Neural-network predictions for possibly hypothetical materials.

ML-hybrid DFT (HSE06) run on Mg2Mn2TeF6 (space group Fd-3m) finished: high-frequency polarizability α∞ = 15.1 Å³ per formula unit
ML-DFT (r2SCAN) run on Zn2GaAg3SeS4 (space group Cmcm) finished: high-frequency polarizability α∞ = 35.5 Å³ per formula unit
ML-hybrid DFT (HSE06) run on Ca2SmBiO6 (space group R3) finished: high-frequency polarizability α∞ = 16.9 Å³ per formula unit
ML-r2SCAN+U+rVV10 and HSE06 run on Ba2Mg3Cl10 (space group Pba2) finished: high-frequency polarizability α∞ = 34.7 Å³ per formula unit
ML-r2SCAN and HSE06 run on LuP2O2N3 (space group P21/c) finished: high-frequency polarizability α∞ = 10.8 Å³ per formula unit
ML-hybrid DFT (HSE06) run on Ca3(NdO3)As (space group P63/mmc) finished: high-frequency polarizability α∞ = 21.5 Å³ per formula unit
ML-r2SCAN and r2SCAN+rVV10 run on Ca4Se3O (space group Pm-3n) finished: high-frequency polarizability α∞ = 24.6 Å³ per formula unit
ML-r2SCAN+U+rVV10 and HSE06 run on SbI2 (space group C2/m) finished: high-frequency polarizability α∞ = 19.0 Å³ per formula unit
ML-r2SCAN and r2SCAN+rVV10 run on YAgTeS (space group R-3m) finished: high-frequency polarizability α∞ = 17.2 Å³ per formula unit
ML-r2SCAN and r2SCAN+rVV10 run on Cd3AsBr3 (space group Pm-3m) finished: high-frequency polarizability α∞ = 27.9 Å³ per formula unit
ML-DFT (r2SCAN) run on Ba2B2O5 (space group P21/c) finished: high-frequency polarizability α∞ = 12.9 Å³ per formula unit
ML-DFT (r2SCAN) run on Bi2Cr3O12 (space group P21/c) finished: high-frequency polarizability α∞ = 34.1 Å³ per formula unit
ML-hybrid DFT (HSE06) run on La2FeTe4 (space group C2) finished: high-frequency polarizability α∞ = 40.9 Å³ per formula unit
ML-DFT (r2SCAN) run on NaNbSeS (space group P63mc) finished: high-frequency polarizability α∞ = 15.0 Å³ per formula unit
ML-r2SCAN+U and HSE06 run on V2O4H (space group Pbcm) finished: high-frequency polarizability α∞ = 9.1 Å³ per formula unit
ML-r2SCAN+U and HSE06 run on Rb3NiF7 (space group P4/mbm) finished: high-frequency polarizability α∞ = 13.8 Å³ per formula unit